Estimates, from a fitted model

# ML-estimated volume per atom [Å³]; ML-estimated bulk modulus [GPa]
Na<sub>2</sub>MgS<sub>2</sub> 21.5 38
Zn<sub>3</sub>GaP<sub>3</sub> 18.80 74
SrYLiTe<sub>3</sub> 30.4 35
Cs<sub>2</sub>LiYBr<sub>6</sub> 33.9 17
K<sub>4</sub>CuW<sub>3</sub>O<sub>12</sub> 14.37 68
tetragonal ErTeF [P4/nmm, #129] 22.0 57
Cs<sub>2</sub>Bi<sub>8</sub>Te<sub>13</sub> 36.4 28
Er<sub>2</sub>ZnGe<sub>4</sub>O<sub>12</sub> 12.96 130
K1.8Ag0.2Si4O9 13.61 77
Co<sub>3</sub>BVO<sub>7</sub> 10.76 110
CsH<sub>3</sub>Mg 17.46 20
Tl<sub>3</sub>Mo<sub>4</sub>P<sub>4</sub>O<sub>22</sub> 14.90 36
Sr<sub>2</sub>NiGe<sub>2</sub>S<sub>6</sub>O 22.4 51
CaAl<sub>2</sub>Ge<sub>2</sub>H<sub>4</sub>O<sub>10</sub> 9.33 110
Cl6Fe2HgI2Rb2 30.4 16
MgMoF<sub>6</sub> 13.55 24
DyKSe4Si 27.9 25
Sr<sub>5</sub>CuSe<sub>4</sub>Cl<sub>4</sub>O<sub>12</sub> 17.83 46
Ba<sub>2</sub>MnP<sub>2</sub>HO<sub>9</sub> 13.61 61
Nd<sub>2</sub>Ni<sub>3</sub>O<sub>5</sub>Cl<sub>2</sub> 14.54 90
Zn<sub>2</sub>In<sub>2</sub>O<sub>5</sub> 12.59 160
TaFe<sub>4</sub>BrO<sub>8</sub> 13.48 110
H<sub>2</sub>Ta<sub>4</sub>Zn<sub>4</sub>O<sub>15</sub> 11.14 140
OsC<sub>4</sub>FO<sub>4</sub> 16.52 13